Learned estimates of DFT results for possibly hypothetical materials (not simulated directly).

crystal & symmetry & case & theory & formation energy [eV] \\
\hline
RaRu2O6 & P-31m & neutral O vacancy, O-rich & ML-DFT-r2SCAN & 3.3 \\
LiSc2Mg8 & C2/m, no. 12 & neutral missing Mg atom (VMg), Mg-rich & ML-DFT-r2SCAN & 0.9 \\
K4Bi2O5 & P-1, no. 2 & neutral missing Bi atom (VBi), Bi-rich & ML-DFT-r2SCAN & 4.6 \\
Rb2Ag15Al2 & C2/m, no. 12 & neutral missing Ag atom (VAg), Ag-rich & ML-r2SCAN+rVV10 & 0.6 \\
NaSc2F7 & Cmmm & neutral Sc vacancy, Sc-rich & ML-DFT-r2SCAN & 16.5 \\
Si2CO6 & R-3, no. 148 & neutral missing O atom (VO), O-rich & ML-DFT-r2SCAN & 4.4 \\
SnSiO4 & Cmmm & neutral O vacancy, O-rich & ML-DFT-HSE06 & 4.2 \\
CuGa2AsTe2 & I-4m2 & neutral Te vacancy, Te-rich & ML-DFT-r2SCAN & 2.7 \\
CrTi3N6 & Cmc21 & neutral N vacancy, N-rich & ML-DFT-r2SCAN & 0.5 \\
AlSc3Tm2 & P63/mmc, no. 194 & neutral missing Al atom (VAl), Al-rich & ML-DFT-r2SCAN & 2.8 \\
ScIn & Pm-3m, no. 221 & neutral missing In atom (VIn), In-rich & ML-DFT-r2SCAN & 1.4 \\
half-Heusler ZrCoSn & - & neutral missing Co atom (VCo), Co-rich & ML-DFT-r2SCAN & 0.5 \\